Compound & Space group & Functional & Remark & Result \\
\hline
amorphous La62Co38 oxide & - & ML-r²SCAN+rVV10 & a learned potential made the glass & formation energy -3.06 eV atom⁻¹ \\
β-Al$_{0.25}$In$_{0.25}$Ga$_{1.5}$O$_{3}$–β-(In$_{0.125}$Ga$_{0.875}$)$_{2}$O$_{3}$ heterointerface, pseudomorphic on β-Al$_{0.5}$In$_{0.25}$Ga$_{1.25}$O$_{3}$(001) & - & an ML model of a dielectric-dependent hybrid + spin-orbit coupling & this method failed a lab check & CBO (β-In$_{0.25}$Ga$_{1.75}$O$_{3}$ relative to β-Al$_{0.25}$In$_{0.25}$Ga$_{1.5}$O$_{3}$) -0.17 eV \\
Br$_{8}$Cl$_{6}$K$_{7}$RbSc$_{2}$ & Pm & ML-r²SCAN+rVV10 & - & electron band mass 18.0 mₑ \\
Ba$_{7}$GeO$_{19}$RuSi$_{4}$ & P$\bar{1}$ & ML-r2SCAN meta-GGA & - & rigidity modulus 33.9 GPa \\